Rough figures, taken from calculations and perturbed at random.

We report the approximate HSE segregation energy from bulk Ge for Na_i at the Ge/Si0.25Ge0.75(001) heterointerface (at a coverage of 1.59 × 10¹⁴ atoms cm⁻²) (remark: the alloy is an ordered stand-in) as -0.11 eV.
In approximate HSE06 + SOC, the conduction band discontinuity ΔEc (positive if higher in the second layer) associated with Al0.75Ga0.25N/GaN on GaN(0001) is -0.71 eV.
For the conduction band discontinuity ΔEc (positive if higher in the film) of a SiGe (110)/ThS2 (100) stack, approximate r²SCAN+rVV10 with HSE06 band edges yields 0.3 eV.
Going by approximate HSE, the binding energy of the complex for neutral defects (positive if bound) for C on B's site next to a vacancy of B in h-BN (P63/mmc) (remark: v_B can rearrange into a lower defect) should be about 3.47 eV.
The migration energy barrier Em parallel to the (0 0 1) plane obtained with approximate HSE for K interstitial migration in rhombohedral yttrium oxyfluoride (singly positive) is about 2.25 eV.
If you need the segregation energy from bulk In0.5Al0.5As for Be in place of Al or In at the interface of In0.5Al0.5As on InP(001) (0.72×10¹⁴ per cm²), approximate r²SCAN gives -0.07 eV.
For the Sc (10-10)/1L Bi2Te3 contact (remark: the sheet didn't stay whole), approximate r²SCAN+rVV10 gives the unrelaxed work of adhesion as 4.32 J m-2.
